ML-r²SCAN+rVV10 gives C15H15N5O2 [P-1] a modulus of rigidity of 5.7 GPa. ML-r²SCAN gives Cu3CrSe4 [P-43m] a modulus of rigidity of 18.0 GPa.